Crystal  Space group  System  Method  Solution energy relative to the elemental solute [eV]
α-Cr  -  tin dissolved at low concentration  ML-r2SCAN  1.1
Mo  -  tungsten dissolved at low concentration  ML-r2SCAN  -0.2
hexagonal Re  P63/mmc, hexagonal  scandium dissolved at low concentration  ML-r2SCAN  0.6
hexagonal Nb  P63/mmc, hexagonal  titanium dissolved at low concentration  ML-r2SCAN  0.0
Pd  -  ruthenium dissolved at low concentration  ML-r2SCAN  0.5
hexagonal Fr  P63/mmc, hexagonal  iron dissolved at low concentration  ML-r2SCAN  1.8
rhombohedral Ba  R-3m, rhombohedral  cobalt dissolved at low concentration  ML-r2SCAN+rVV10  1.3
cubic Ir  Fm-3m, cubic  manganese dissolved at low concentration  ML-r2SCAN  -0.9
cubic Mn  I-43m, cubic  arsenic dissolved at low concentration  ML-r2SCAN  -0.7
W  P63/mmc  dilute Sb solute  ML-r2SCAN+rVV10  2.3
rhombohedral C  R-3m, rhombohedral  barium dissolved at low concentration  ML-r2SCAN+rVV10  7.6
hexagonal Y  P63/mmc, hexagonal  germanium dissolved at low concentration  ML-r2SCAN  -1.4
Cu  -  silicon dissolved at low concentration  ML-r2SCAN  -0.2